{"formula": "cubic BaAlSn (110)", "sg": "P2₁3, #198", "xc": "ML-BEEF-vdW, on RPBE's structures", "H adsorption energy (BEEF-vdW) [eV]": -0.33}
{"formula": "amorphous Se53Sr47 oxynitride with 38% N", "xc": "ML-r²SCAN", "remark": "a learned potential made the glass", "predicted E_gap (incl. tail states) [eV]": 2.46}
{"formula": "monoclinic CuCdAlS₃", "sg": "Cm, #8", "xc": "ML-r²SCAN", "isotropic average of the lattice thermal conductivity tensor at 300 K without isotopic disorder (phonon Boltzmann equation, r2SCAN meta-GGA) [W/(m·K)]": 5.8}
{"formula": "monoclinic Ba₆Y₁₇ScO₃₂", "sg": "Pm, #6", "xc": "ML-r2SCAN+rVV10", "formation energy from the elements [eV/atom]": -3.65}
{"formula": "P6/mmm VB2(10-12) on P63/mmc WS2(0001)", "xc": "ML-r2SCAN+rVV10 with HSE06 band edges", "remark": "this method failed a lab check", "barrier height Φ_Bn [eV]": 0.52}
{"formula": "rhombohedral ordered Rb₁.₅K₀.₅LiAlF₆", "sg": "R3m, #160", "xc": "ML-r2SCAN, quasi-harmonic to first order", "r²SCAN orientation-averaged coefficient of linear thermal expansion at 300 K [×10⁻⁶ K⁻¹]": 29.6}
{"formula": "PdBi₂/1L GaTe junction", "xc": "ML-r2SCAN+rVV10", "work of separation without relaxation [J/m²]": 0.27}
{"formula": "VAu₂/AlGaSb₂(110) stack", "xc": "ML-r2SCAN with HSE06 band edges", "remark": "this method failed a lab check", "barrier height Φ_Bn [eV]": 0.53}
{"formula": "Er2Pt3Zn5", "sg": "Cmc21", "case": "(100) surface", "xc": "ML-r²SCAN", "work function φ [eV]": 3.91}
{"formula": "tetragonal Sr₂Ag₃Sn", "sg": "I4mm, #107", "xc": "ML-r²SCAN", "formation energy from the elements [eV/atom]": -0.35}
{"formula": "orthorhombic Zr₆C₄Sb", "sg": "Cmcm, #63", "xc": "ML-r²SCAN", "electrical resistivity at 300 K [micro-ohm cm]": 47}
{"formula": "As(01-12)/1L α-In₂Se₃ (tetrahedral In down) junction", "xc": "ML-r2SCAN+rVV10", "work of separation without relaxation [J/m²]": 0.28}
{"formula": "Si₀.₅Al₀.₄₃B₀.₀₇OxNy glass (N/(N+O) = 0.63)", "xc": "ML-r2SCAN+rVV10", "remark": "a learned potential made the glass", "formation energy [eV/atom]": -1.80}
{"formula": "TiN(001) on NbN(001) (rock salt structure)", "xc": "ML-r2SCAN+rVV10", "remark": "this method failed a lab check", "W_sep [J/m²]": 1.42}
{"formula": "AlOCl", "sg": "Pmmn", "case": "interstitial Cl, in the growth that favours it most", "xc": "ML-r2SCAN+rVV10 with HSE06 band edges", "remark": "further charges may be stable", "formation energy for E_F in the middle of the band gap [eV]": 3.55}
{"formula": "CuZn26Se26Br", "sg": "F-43m", "case": "(110) surface", "xc": "ML-r²SCAN", "VBM depth below vacuum [eV]": 5.66}
{"formula": "MnRh3", "sg": "Pm-3m", "case": "(111) surface", "xc": "ML-r²SCAN", "work function φ [eV]": 4.79}
{"formula": "cubic Nb₄Ir₂N (100)", "sg": "Fd-3m, #227", "xc": "ML-r²SCAN", "surface energy [J/m²]": 2.83}
{"formula": "tetragonal Zn₃Cu(SO₄)₄ (210)", "sg": "P-4m2, #115", "xc": "ML-r²SCAN", "surface energy [J/m²]": 0.47}
{"formula": "Si₀.₆₄Zn₀.₂Al₀.₁₁La₀.₀₅O₁.₇₂ glass", "xc": "ML-r2SCAN+rVV10", "remark": "a learned potential made the glass", "mass density ρ_m [g/cm^3]": 3.00}
{"formula": "hexagonal YGa₃ (10-12)", "sg": "P6₃/mmc, #194", "xc": "ML-r²SCAN", "work function φ [eV]": 3.88}
{"formula": "MgAl2SiP4", "sg": "Pmc21", "xc": "ML-r2SCAN and r2SCAN+rVV10", "high-frequency dielectric constant": 7.44}
{"formula": "monoclinic FrTlSbCl₅", "sg": "P2₁, #4", "xc": "ML-HSE06", "predicted E_gap [eV]": 3.78}
{"formula": "Rb3Hg2F7", "sg": "I4/mmm", "xc": "ML-r²SCAN", "formation energy from the elements [eV/atom]": -2.28}
{"formula": "cubic NbMn₄Pt", "sg": "F-43m, #216", "case": "neutral manganese-site vacancy, at the Mn-rich extreme", "xc": "ML-r²SCAN", "formation enthalpy [eV]": 1.38}
{"formula": "monoclinic Cd₂NiO₄", "sg": "C2/m, #12", "case": "temperature: 300", "xc": "ML-r²SCAN", "isotropic average of the lattice thermal conductivity tensor at 300 K without isotopic disorder (phonon Boltzmann equation, r2SCAN meta-GGA) [W/(m·K)]": 7.1}
{"formula": "trigonal DyScNi₂Ge₂", "sg": "P3m1, #156", "xc": "ML-PBEsol", "formation energy from the elements [eV/atom]": -0.82}
{"formula": "FrLiF2", "sg": "C2/c", "xc": "ML-GW (G0W0@r2SCAN)", "predicted E_gap [eV]": 9.78}
{"formula": "tetragonal Cu₂AuPTe₄ (102)", "sg": "I-42m, #121", "xc": "ML-BEEF-vdW, on RPBE's structures", "H adsorption energy (BEEF-vdW) [eV]": -0.26}
{"formula": "Si₀.₆₆Al₀.₁₇B₀.₁₇OxNy glass (N/(N+O) = 0.71)", "xc": "ML-r2SCAN+rVV10", "remark": "a learned potential made the glass", "formation energy [eV/atom]": -1.55}
{"formula": "Zr", "sg": "P63/mmc", "case": "dilute Ga solute", "xc": "ML-r²SCAN", "solution energy relative to the elemental solute [eV]": -0.88}
{"formula": "hexagonal WN(10-12)/trigonal GaAsO₄(01-12) interface", "xc": "ML-r2SCAN+rVV10 with HSE06 band edges", "remark": "this method failed a lab check", "barrier height Φ_Bn [eV]": 0.86}